Surrogate-model predictions

Pm-3m TbHg(110) on Pm-3n V3Si(110) by surrogate r²SCAN+rVV10 -> interface separation energy 3.18 J m-2